README: all listed values are machine-learned estimates of what the stated method would give and should not be cited as calculations or measurements. Some random noise has been added.

System: a pair made of a Co substitutional on Ge and an interstitial S atom in zinc-blende Si0.5Ge0.5 (alloy in an ordered configuration); functional: ML-predicted HSE06; E_bind (positive means attraction) for neutral defects: 1.16 eV.
Entry for a defect pair of a hafnium interstitial and boron at a substitutional site (Hf_i–B_Si) in silicon: ML-predicted HSE06 binding energy of the complex (energy cost of separating the pair) for neutral pair from neutral constituents = about 2.0 eV.
The ML-predicted HSE06 pairing energy for neutral defects (positive = bound) for the (Se(Si)–V(Si)) defect complex in zincblende Si0.5Ge0.5 (ordered arrangement of the alloy atoms) is about 1.9 eV.
For a system consisting of interstitial molybdenum held at a vacancy whose nearest neighbours include one Be in Si (remark: all defects neutral), the ML-predicted HSE06 incremental interstitial binding energy is about 3.2 eV.
System: the complex formed by H at a substitutional site and a Ta interstitial defect in α-Ge; functional: ML-predicted HSE06; binding energy Eb (neutral pair from neutral constituents, energy released on pairing): 2.4 eV.
